Output of a DFT surrogate for materials that may not exist (not simulated directly):

ML-r2SCAN with HSE06 band edges run on Rb2Y6ThHf3O18 (space group P21/m), Th vacancy (remark: further charges may be stable) finished: (+1/0) thermodynamic transition level above the valence band edge = 1.0 eV